At the ML-r2SCAN level, the (0001) surface of ZnSiO3 [R-3] shows an ionization potential (IP) of 6.10 eV.
At the ML-r2SCAN level, KScF4 [Pmmn] shows an ε_elec from r2SCAN of 2.13.
At the ML-r2SCAN+rVV10 level, amorphous 59.8ZrO2·31.5BaO·8.7Al2O3 (remark: a learned potential made the glass) shows a Young's modulus (Y) of 86 GPa.
At the ML model of a learned potential level, amorphous 43.2La2O3·30.6Al2O3·19.8SiO2·6.3Ta2O5 shows a specific mass of 5.12 g cm⁻³.
At the ML-r2SCAN level, a (103)-oriented surface of LaCaN [No. 129] shows a vacuum work function of 2.55 eV.
According to ML-r2SCAN+rVV10 with HSE06 band edges, Pmmn Cu3Sn(100) on P63mc CdS(10-10), fit 3 (remark: this method failed a lab check) has an electron injection barrier of 0.44 eV.
According to ML-r2SCAN+rVV10 with HSE06 band edges, ML BiOBr in contact with TaSe2 (remark: this method failed a lab check) has an electron injection barrier of 0.73 eV.
At the ML-r2SCAN+rVV10 level, ML α-In2Se3 (tetrahedral In down) in contact with IrTe2 shows a work of separation without relaxation of 0.28 J m⁻².
At the ML-r2SCAN+U level, Mn2Hf2Se3S3O24 [No. 2] (remark: without LO-TO splitting) shows a top zone-centre optical mode of 1230 1/cm.
According to ML-r2SCAN, a-ZrO2 with a Ta3Pd metal gate (remark: a learned potential made the glass; this method failed a lab check) has an EWF of 3.99 eV.
At the ML-r2SCAN+rVV10 with HSE06 band edges level, ML GaTe in contact with Ag(111) (remark: this method failed a lab check) shows an electron injection barrier of 0.42 eV.
According to ML-r2SCAN+rVV10, a (112)-oriented surface of tetragonal cesium strontium chloride has an ionization potential (IP) of 6.72 eV.
At the ML-r2SCAN+rVV10 level, Pb2Cs3F7 [No. 169] (temperature: 300) shows a directionally averaged lattice thermal conductivity κl at room temperature for a monoisotopic composition (Peierls–Boltzmann equation, r2SCAN) of 0.57 W m-1 K-1.
At the ML-r2SCAN+rVV10 level, Sr2Te3 [No. 2] (remark: without LO-TO splitting) shows a top zone-centre optical mode of 149 1/cm.
At the ML-r2SCAN+rVV10 with HSE06 band edges level, Al(111) on an Ag2GeO3(011) substrate (remark: this method failed a lab check) shows an electron injection barrier of -0.12 eV.
According to ML-r2SCAN+rVV10 with HSE06 band edges, interstitial Mg in BaSrMgTe3 [Pnma] (in the growth that favours it most) (remark: further charges may be stable) has a midgap formation energy of 0.85 eV.
At the ML-DD-RSH-CAM level, Sc at the Cs position (ScCs) in CsSi5SnBiPb [No. 62] (remark: further charges may be stable) shows an ε(0/-) − Ev of 0.82 eV.
At the ML-r2SCAN level, Hf2SrBa2O7 [No. 42] (temperature: 300) shows a directionally averaged lattice thermal conductivity κl at room temperature for a monoisotopic composition (Peierls–Boltzmann equation, r2SCAN) of 2.63 W m-1 K-1.
At the ML-r2SCAN level, Ca6As4P4H18Os5 [No. 225] shows an electron effective mass m* of 0.80 m_0.
At the ML-r2SCAN+U level, the (24-1) surface of MoTeO6 [C2/c] (from the bulk band edges) shows an ionization potential (IP) of 9.11 eV.
At the ML-r2SCAN level, amorphous As54Mg46 oxynitride with 30% N (remark: a learned potential made the glass) shows a formation energy per atom (ΔEf) of -1.84 eV per atom.
According to ML-r2SCAN, SrZrSi [P21/m] has a bulk modulus K of 39.1 GPa.
At the ML-HSE06 level, La2NiSnO6 [P21/c] shows an estimated energy band gap of 4.78 eV.
According to ML-r2SCAN+U, the Cr–Ta antisite pair in CrTaO4 (chromium tantalate) [No. 26] (charge: 0) has a swap energy ΔE_swap for two nearby atoms of 0.62 eV.